Estimates, from a fitted model

# ML-estimated bulk modulus [GPa]; ML-estimated characteristic Debye temperature [kelvin]; ML-estimated formation enthalpy [eV/atom]
Ta0.02W0.98B: 370 549 -0.39
F2: 4.01 157 -0.22
Nb2.8Pt2.2Ge3: 198 317 -0.59
Sr2FeH6 (space group Fm-3m, No. 225): 52 429 -0.55
Sb2Se0.1S2.9: 27.7 211 -0.28
Ce0.75Nd0.25O1.95: 189 437 -3.79
MgMnF4: 94 487 -3.42
CN1.03O0.03 (space group Fm-3m, No. 225): 285 1335 0.32
Nb2Ge0.37As0.63C: 208 483 -0.71
Li2ZnSO5 (space group C2/c, No. 15): 65 481 -2.06
La6Mn23: 70 269 -0.07
ZrS3O8: 24.1 311 -1.88
Eu3ErO4F: 97 322 -3.56
Nb0.6Fe0.4: 208 396 -0.08
TiPt4Mg12: 75 272 -0.52
Mn3Fe2(SnS4)3: 52 296 -0.69
Tb2ZnC: 75 275 -0.48
Sr2.85Ca0.15GaN3: 75 346 -0.81
La0.86Eu0.14AlO3: 190 567 -3.72
MnCo: 168 466 -0.15
CeIn4Sb12: 45.7 190 -0.24
CeHfGe: 73 230 -0.73
SiN0.1017C0.9153B0.015: 203 1021 -0.38
BaBiO2Br: 40.0 187 -2.12